# Machine-learning estimates for known or invented materials

We ran ML-r2SCAN meta-GGA on Ba7Br2F12 (P-6, No. 174) and found that its maximum longitudinal piezoelectric strain constant is 4.5 pC/N.